Machine-learning estimates, not calculations

Formula; Space group; System; Method; Result
3C-carborundum; -; Vac_C-mediated Ba_C diffusion, charge state +2; estimated HSE; migration barrier 5.79 eV
monoclinic HfO2; P21/c; N on O's site next to interstitial vanadium (V, which isn't a vacancy); surrogate HSE; complex binding energy for N_O^+2 + vanadium_i^+3 → (N_O–vanadium_i)^+5 (> 0 is attractive) -0.82 eV